Estimated by a model fitted to DFT

According to ML-estimated r2SCAN+rVV10, a film of CsPbCl₃(110) on NdRhO₃(001) has a work of separation of 1.11 J/m².

According to ML-estimated r2SCAN+rVV10, P4/mmm MnGa(001) on Pnnm CuSe2(101) has a work of separation of 3.01 J/m².

According to ML-estimated r2SCAN+rVV10, a film of Al(100) on PtGe₂(110) has a work of separation of 1.63 J/m².

At the ML-estimated r2SCAN+rVV10 level, a film of Fe₃Al(100) on VB₂(10-12) shows a work of separation of 5.21 J/m².

According to ML-estimated r2SCAN+rVV10, a film of Ba₂ZnAs₂(010) on ZnF₂(110) has a work of separation of 0.9 J/m².

According to ML-estimated r2SCAN+rVV10, a film of TbMg(100) on LaZn₅(0001) has a work of separation of 2.65 J/m².

At the ML-estimated r2SCAN+rVV10 level, a film of PrH₂(110) on KNdTe₂(10-14) (remark: this method failed a lab check: work of separation) shows a work of separation of 0.73 J/m².

At the ML-estimated r2SCAN+rVV10 level, a film of Sc₄C₃(100) on NaH(100) shows a work of separation of 1.05 J/m².

According to ML-estimated r2SCAN+rVV10, a film of Fe₃Al₂Si₄(010) on Mg₂Si(110) (remark: this method failed a lab check: work of separation) has a work of separation of 1.9 J/m².

At the ML-estimated r2SCAN+rVV10 level, P-3m1 HfTe2(0001) on Cmce Ga(100) shows a work of separation of 0.46 J/m².

At the ML-estimated r2SCAN+rVV10 level, a film of PdTe(0001) on TaN(10-10) (P-62m) shows a work of separation of 2.87 J/m².

According to ML-estimated r2SCAN+rVV10, a film of Li(110) on MnBi(10-10) has a work of separation of 1.55 J/m².

At the ML-estimated r2SCAN+rVV10 level, P4/nmm LaSF(001) on Pnma CaZrO3(010) shows a work of separation of 1.18 J/m².

At the ML-estimated r2SCAN+rVV10 level, a film of TiB₂(0001) on B₆O(10-11) (remark: this method failed a lab check: work of separation) shows a work of separation of 5.77 J/m².

At the ML-estimated r2SCAN+rVV10 level, a film of Ir₄Si₅(100) on CaCrO₄(100) (remark: this method failed a lab check: work of separation) shows a work of separation of 1.39 J/m².

At the ML-estimated r2SCAN+rVV10 level, a film of Ac₂O₃(01-11) on Rb₂HgO₂(101) shows a work of separation of 0.89 J/m².